{"compound": "MgZrCrCu", "space_group": "Amm2", "method": "ML-r²SCAN", "sunlight absorbed by an opaque piece [%]": 42}
{"compound": "B6NbW2", "space_group": "P6/mmm, #191", "method": "ML-r²SCAN", "sunlight absorbed by an opaque piece [%]": 24}